| formula | space group | case | method | remark | result |
|---|---|---|---|---|---|
| In0.5Al0.1875Ga0.3125As/AlP0.4375Sb0.5625 on InP(110) | - | - | ML-HSE06+SOC | this method failed a lab check | conduction band step from In0.5Al0.1875Ga0.3125As to AlP0.4375Sb0.5625 0.55 eV |
| Y2SeS2 | Ibca, no. 73 | - | ML-r2SCAN+rVV10 | - | me* 0.52 mₑ |
| amorphous Hf43Al40Ta11La6 oxide | - | - | ML-r2SCAN+rVV10 | a learned potential made the glass | tensile modulus 139 GPa |
| Fe3Ru3Pt | P2_1/c, no. 14 | - | ML-GGA-PBEsol | - | ρ(300 K) 50 uOhm cm |
| ScRu on CdS(0001) | - | - | ML-r²SCAN | - | interfacial energy σ -1.18 J/m2 |
| MgAuIn | F-43m, no. 216 | (110) face | ML-RPBE | - | RPBE-calculated nitrogen adsorption energy ΔE_N* 1.06 eV |
| melt-quenched amorphous (GeO2)0.851(In2O3)0.149 | - | - | ML-r2SCAN+rVV10 | a learned potential made the glass | tensile modulus 67 GPa |
| calcium tungsten oxide | I4_1/a, no. 88 | (112) face, from the bulk band edges | ML-HSE | - | valence band maximum below the vacuum level 8.73 eV |
| Y2Ti12AlAs4N2 | I4/mmm | - | ML-r²SCAN | - | E_f -1.04 eV per atom |
| Co(0001) [P6_3/mmc]/Pd(100) [Fm-3m] stack | - | - | ML-r2SCAN+rVV10 | this method failed a lab check | ideal work of separation 4.37 J/m2 |
| BaMnTaN3 | Pna2_1, no. 33 | single Ba ↔ Mn site swap, charge: 0 | ML-r²SCAN | - | site-exchange energy for two neighboring atoms 2.78 eV |
| solid solution of antimony in palladium at a temperature of 700 K | - | - | ML-r²SCAN | - | GB segregation free energy -0.35 eV |
| Ti6Ir5Pd | R-3, no. 148 | - | ML-r²SCAN | - | plasma energy ħω_p 3.03 eV |
| Fe5Au3 | I4/mcm | - | ML-r²SCAN | - | E_f 0.09 eV per atom |
| Be7P10 | Fdd2, no. 43 | Se atom occupying a P lattice site | ML-r2SCAN with HSE06 band edges | further charges may be stable | (+/0) defect level above the top of the valence band 1.64 eV |
| melt-quenched amorphous (SiO2)0.693(Al2O3)0.268(Sc2O3)0.039 | - | - | an ML model of a learned potential | - | mass density 2.49 g/cm³ |